Neural-network predictions for possibly hypothetical materials.

We ran ML-r2SCAN on orthorhombic Ti3WMo2B4 [#38] and found that its predicted band gap is 0.0 eV.

When interstitial aluminum (Al_i) diffusion in rhombohedral CaPtAl3 [#160] (path: the easiest) is calculated with ML-r²SCAN on a learned potential's paths, the migration barrier is 0.5 eV.

When triclinic SnGePb2S4 [#2] is calculated with ML-HSE06, the predicted band gap is 1.5 eV.

When trigonal TmCuGa [#156] is calculated with ML-r2SCAN, the formation energy is -0.5 eV per atom.

We ran ML-r²SCAN+rVV10, averaged at 300 K on trigonal Rb4CaF6 [#150] and found that its mean hole mass is 19 mₑ.

When lithium substituting for calcium (Li_Ca) in orthorhombic CaZr2TeO8 [#65] is calculated with ML-r²SCAN with HSE06 band edges (remark: further charges may be stable), the transition level above valence band (0/-1) is 1.1 eV.

When the interface between TaPd3 and GaAs(100) is calculated with ML-r2SCAN, the interface energy is 0.7 J/m².

We ran ML-r2SCAN on orthorhombic SrNp2Mn4Sb2O13 [#57] and found that its bulk modulus is 117 GPa.

When monoclinic OsAs2Se [#14] is calculated with ML-r2SCAN, the shear modulus is 87 GPa.

We ran ML-r²SCAN+rVV10 with HSE06 band edges on the P-3m1 MgCl2(0001)/I-42d CuInSe2(110) interface and found that its valence offset (film less substrate) is -3.5 eV.

When hexagonal SnO (tin(II) oxide) [#186] is calculated with ML-r2SCAN, the electronic permittivity is 6.0.

When Cmmm BiTi8O7(010) on R3m ZrCl2(0001) is calculated with ML-r²SCAN+rVV10 (remark: this method failed a lab check), the work of separation is 0.4 J/m².